Output of a DFT surrogate for materials that may not exist (not first-principles results)

Crystal  Functional  Remark  Valence band offset E_v(Ge) − E_v(InAs₀.₂₅Sb₀.₇₅) [eV]
Ge/InAs₁₋ₓSbₓ (x = 0.75) heterojunction on a (001) Si substrate  ML-HSE06+SOC  this method failed a lab check  -0.57